README: all listed values are machine-learned estimates of what the stated method would give and should not be cited as calculations or measurements. Some random noise has been added.

Property: pairing energy (neutral defects, isolated defects minus complex); system: Ru_i–Ta_i in rutile titanium dioxide; estimated HSE06 value: -1.5 eV.
The short answer is that the estimated HSE06 binding energy for neutral defects (positive means attraction) for the complex formed by a sodium atom occupying a zirconium lattice site and tungsten in an interstitial position in baddeleyite (ZrO2) is about 8.1 eV.
This section concerns the (Mo_i + Mo_i) complex in hexagonal boron nitride, whose pair binding energy (neutral pair from neutral constituents, isolated defects minus complex) in estimated HSE06 is about 1.7 eV.
Next is an iron dopant on a hafnium site paired with an interstitial boron atom in ordered Hf0.5Zr0.5O2 (#7, an ordered alloy), where estimated HSE06 puts the binding energy (energy cost of separating the pair) for neutral defects at about 6.51 eV.
The estimated HSE06 number for the association energy for neutral defects (positive = bound) of the (N_P–Re_Ga) defect complex in zinc-blende gallium(III) phosphide is about 0.58 eV.
Within estimated HSE06, the association energy for neutral defects (energy released on pairing) for the Br-S pair (Br_O–S_i) in HfZrO4 (HZO) (Pc, an ordered alloy) comes to about 2.69 eV.
The entry for Si on N's site next to interstitial Ti in h-BN (P63/mmc) records the estimated HSE06 binding energy (positive if they attract) (between neutral defects) as 4.5 eV.
Using estimated HSE06, we find that the binding energy for neutral defects (positive means attraction) for Cl at the O position neighboring Pd at the Be position in bromellite (beryllia) is 1.59 eV.
For the pairing energy (neutral defects, positive = bound) for Mn substituting for B complexed with Na substituting for B (MnB–NaB) in c-BN, the estimated HSE06 value is about 0.7 eV.
According to estimated HSE06, the pairing energy (positive if bound) for neutral defects for a La dopant on a Zn site adjacent to a Br dopant on a Se site in ZnSe equals 0.4 eV.
The estimated HSE06 prediction for the complex binding energy (sum of the two neutral formation energies minus that of the neutral pair) of a pair of adjacent defects in ML WS2 comprising the silicon-on-W substitution and an extra copper atom on the monolayer is about 2.45 eV.
The E_b for neutral defects (isolated defects minus complex) obtained with estimated HSE06 for a Ba–Sb defect pair (Ba_Cd–Sb_Cd) in zinc-blende cadmium telluride is 0.9 eV.
The estimated HSE06 data give the pair binding energy for neutral defects (> 0 is attractive) for the W_{B}-Y_{B} complex in hexagonal BN as 1.9 eV.
Estimated HSE06 predicts the pair binding energy for neutral pair from neutral constituents (energy cost of separating the pair) for a vacancy of C next to Mn on C's site in C (Fd-3m) to be 4.65 eV.
Turning to bismuth at a site normally held by W paired with an added ruthenium atom on top of the layer at nearest-neighbour distance in ML WS2, the estimated HSE06 binding energy (separated minus paired, all defects neutral) amounts to about 4.97 eV.
Within estimated HSE06, the pairing energy (neutral pair from neutral constituents, > 0 is attractive) for Br on Te's site next to Cu on Zn's site in ZnTe (F-43m) comes to 1.76 eV.
Modelling the complex formed by substitutional germanium on the tin site and a niobium interstitial defect (Ge_{Sn}–Nb_{i}) in α-SnO with estimated HSE06, one finds that the binding energy for neutral pair from neutral constituents (positive means attraction) is 1.08 eV.
